compound & space group & case & method & remark & result \\
\hline
Zn$_2$GeSnP$_4$ & I$\bar{4}$, #82 & indium dopant on a zinc site ($\mathrm{In_{Zn}}$), in the growth that favours it most & ML-r2SCAN with HSE06 band edges & further charges may be stable & formation energy at the VBM for charge state +1 -0.5 eV \\
AlIn$_2$Cu$_3$Sb$_3$ & F$\bar{4}$3m, #216 & - & ML-r²SCAN & - & E$_{coh}$ (SOC) 3.0 eV/atom \\
Np$_4$InSiH$_2$ & P$\bar{6}$m2, #187 & - & ML-r²SCAN & - & imaginary part of the dielectric function at 633 nm 19 \\
Ta$_4$Nb$_5$W & Cmcm, #63 & - & ML-r²SCAN & - & lowest of the three principal unscreened plasma energies 6.5 eV \\